AgZn2AlTe4 (I-42m), (101) facet by ML-r2SCAN+rVV10 → surface energy 0.47 J/m2
Sc4Ir4SnSb3 (P-4m2), (210) facet by ML-DFT (r2SCAN) → surface energy 1.45 J/m2